Compound & Space group & Functional & Result \\
\hline
Y$_6$Bi$_{17}$RhO$_{36}$ & #1 & ML-r²SCAN & modulus of rigidity (G) 26.5 GPa \\
Li$_2$BiTaO$_6$ & #146 & ML-r²SCAN and r²SCAN+rVV10 & ε$_s$ 29.5 \\